# Learned estimates of DFT results for real and hypothetical materials

| Crystal | Symmetry | Method | E_f [eV/atom] |
|---|---|---|---|
| Mo6NdSe8 | R-3, no. 148 | ML-r2SCAN+rVV10 | -0.87 |